Estimates, from a fitted model

Columns: ML-estimated thermal conductivity [W/m·K]; ML-estimated formation enthalpy [eV/atom]; ML-estimated volume per atom [Å³/atom]
Ca1.008Mg0.984Fe0.005Mn0.003Sr0.12C1.88O6: 4.95 -2.43 10.80
Sc0.68Yb1.32Si2O7 (C2/m, monoclinic): 4.16 -3.51 12.20
Gd2.95Pb0.05Fe5O12: 4.32 -2.53 12.11
Ca3.35La0.0264Pr0.6336Bi3: 0.98 -1.01 32.0
Lu3O12Rh5: 6.6 -2.10 11.40
As2BeSn: 11.1 -0.19 21.8
BiBr3F6Te (P2_12_12_1, orthorhombic): 0.70 -1.57 22.8
Co5Hf2P3: 4.87 -0.85 12.42
Co4N12Sm: 7.6 0.14 11.70
BaLiSr5Sn2As7: 0.87 -1.02 28.1
F6MnTe: 1.03 -2.38 15.31
BHO: 4.84 -1.35 10.45
CaIr0.1Pt0.9O3: 6.2 -1.81 11.39
CsI2SSc: 0.74 -1.80 36.3
CdGa2GeSe6: 1.10 -0.64 25.5
Mo0.14W0.86S2: 84 -0.91 17.74
LaHf3Mn3Sb7: 4.42 -0.60 23.5
C5N8Sr2: 4.45 -0.39 13.78
Ba4GdBi3O10: 0.93 -2.42 18.79
CsMgSbTe3: 0.467 -0.74 37.7
Ta2S6Pt: 14.9 -0.92 19.25
Bi2Br6Cl3Cs3 (P-3m1, trigonal): 0.225 -1.45 37.0
S5Ta4: 3.32 -1.10 18.47
AsCaSb2: 5.7 -0.57 27.2
AlCo3Gd3: 9.1 -0.27 19.90
Ca3As4O13: 5.3 -2.21 12.56
Rb3Er2Br9 (R-3c): 0.59 -2.16 34.8
Yb3ZnGe3Se11: 0.94 -1.07 25.1
MgRu0.1Si0.9N2Yb0.02O0.03: 15.2 -1.33 10.91
BeAl1.982Bi0.018O4: 27.5 -3.41 8.17
Ag2GeP2: 1.84 -0.06 18.86
As3Li2Mg2Tm: 3.74 -0.99 20.5